ML estimates for known or invented materials (not first-principles results)

When Sn(100) on a β-silicon nitride-type Si3N4(10−10) substrate is calculated with ML-r2SCAN+rVV10 with HSE06 band edges, the electron barrier is 3.48 eV.
We ran ML-r2SCAN+rVV10 on 1L-phosphorene on a Cd(0001) electrode and found that its unrelaxed work of separation is 0.54 J/m².
When the (0001) surface of Hf2ZrNi9 [P-3m1] is calculated with ML-r²SCAN, the surface energy is 2.12 J/m².
When K2O4Pt [C2/m] is calculated with ML-r²SCAN, the hole mass is 6.2 m_e.
We ran ML-r2SCAN+rVV10 on Bi9InSr11 [Iba2] and found that its hole mass is 0.53 m_e.
When Ni6Sn2Po6O7 [P3] is calculated with ML-r²SCAN (remark: without LO-TO splitting), the highest zone-center phonon is 572 cm⁻¹.
We ran ML-HSE06 + spin-orbit coupling on Ge/Al0.9375Ga0.0625Sb on InP(110) (remark: this method failed a lab check) and found that its hole barrier from the first layer into the second is 0.20 eV.
When AlPd5Te6 [Immm] is calculated with ML-r²SCAN, the plasma frequency is 2.97 eV.
When Co on V's site in CaBi6V4O20 [P-1] (in the growth that favours it most) is calculated with ML-r2SCAN with HSE06 band edges (remark: further charges may be stable), the formation energy with Fermi level in mid gap is 1.20 eV.
When O6Sc3Ti [Ia-3] is calculated with ML-r2SCAN, quasi-harmonic to first order, the mean linear thermal expansion at 300 K by r2SCAN is 7.4 10⁻⁶/K.
When melt-quenched amorphous silicon magnesium aluminum oxide (Si<sub>0.39</sub>Mg<sub>0.33</sub>Al<sub>0.28</sub>O<sub>1.53</sub>) is calculated with ML-HSE06 (remark: a learned potential made the glass), the predicted gap with tail states is 5.35 eV.
When W on Mn's site in MnP2S6 [C2/c] is calculated with ML-r2SCAN+rVV10 with HSE06 band edges (remark: further charges may be stable), the transition level above valence band (0/-1) is 2.28 eV.
When F6FePt [R3] is calculated with ML-r2SCAN+U, the predicted band gap is 1.28 eV.
When the (001) surface of Li4B3C9 [Amm2] is calculated with ML-PBEsol, the surface energy is 0.31 J/m².
We ran ML-r2SCAN+rVV10 on CeCl5K [P-3] and found that its bulk modulus is 16.6 GPa.
We ran ML-r²SCAN on Sc3Au on amorphous SiO2 (remark: a learned potential made the glass) and found that its unrelaxed work of separation is 3.26 J/m².